Estimates, from a fitted model

Columns: ML-estimated highest zone-centre phonon frequency [cm⁻¹]; ML-estimated heat of formation [eV atom⁻¹]; ML-estimated modulus of elasticity [GPa]
Os$_{22}$O$_{54}$ = 772, -1.0, 272
Pb$_{0.86}$Ge$_{0.14}$As = 195, -0.09, 60
ordered Li$_{0.5}$Na$_{1.5}$IrO$_{3}$ = 635, -1.5, 105
Na$_{4}$BrN = 393, -0.70, 43.1
ScRbCl$_{4}$ = 336, -2.4, 24.8
HgTeO4 = 765, -0.9, 88
Ba$_{2}$CuCl$_{2}$O$_{2}$ = 484, -2.4, 76
Nb$_{3}$In$_{0.9}$S$_{5.9}$O$_{0.1}$ = 466, -1.2, 96
Cr$_{2}$PtS$_{4}$ = 383, -0.76, 116
Ti$_{0.93}$Nb$_{0.07}$O$_{2}$ = 835, -3.2, 235
Zn$_{1.9}$Be$_{1.1}$P$_{2}$ = 496, -0.40, 130
KCo(SO4)2 = 1228, -1.7, 64
CaMn$_{1.85}$Fe$_{0.15}$As$_{2}$ = 252, -0.76, 84
GaSb0.82Bi0.18 (F-43m) = 232, -0.17, 74
Mg2As1.83P0.17O7 = 1075, -2.2, 140
C3ClF2 = 1566, -0.60, 12.0
Ag7AlH2C4O12F4 = 2265, -1.3, 38.0
LaS$_{3}$ (#63) = 458, -1.7, 72
Al$_{2}$KF$_{7}$ = 697, -3.8, 111
YIn3(BO3)4 = 1338, -2.6, 153
Zn$_{0.96}$Cr$_{0.04}$O = 580, -1.8, 117
Sn$_{0.25}$Hf$_{0.75}$F$_{4}$ = 692, -3.6, 92
Co$_{2}$Cd$_{5}$La$_{4}$Se$_{6}$S$_{13}$ = 373, -1.2, 60
BiNd$_{3}$ = 125, -0.62, 64